Output of a DFT surrogate for real and hypothetical materials

| Compound | Space group | Functional | Birefringence Δn at 589 nm |
|---|---|---|---|
| Ra₂Tl₂CdRuF₁₆ | Pc, monoclinic | ML-r2SCAN shifted to the HSE06 gap | 0.05 |
| BaCaNbVO₆ | P1, triclinic | ML-r2SCAN+U shifted to the HSE06 gap | 0.07 |
| NaGe₃SbTe₅ | R3m, rhombohedral | ML-r2SCAN+rVV10 shifted to the HSE06 gap | 1.4 |
| AlBaSiO₃(OH) | P2₁, monoclinic | ML-r2SCAN shifted to the HSE06 gap | 0.015 |
| ScTi2V3O13 | C2/m | ML-r2SCAN+rVV10 shifted to the HSE06 gap | 0.10 |
| NiZnF₅ | C2/c, monoclinic | ML-r2SCAN+U shifted to the HSE06 gap | 0.3 |
| La₃O₄Br | Pnna, orthorhombic | ML-r2SCAN shifted to the HSE06 gap | 0.03 |
| YGa(BO₃)₂ | C2, monoclinic | ML-r2SCAN shifted to the HSE06 gap | 0.07 |